Surrogate-model predictions

{"formula": "monoclinic HfO2", "case": "complex of an indium atom occupying a hafnium site and sodium replacing a hafnium atom", "xc": "ML-estimated HSE06", "binding energy (attraction positive) for In_Hf(0) + Na_Hf(+1) → In_Hf–Na_Hf(+1) [eV]": 0.63}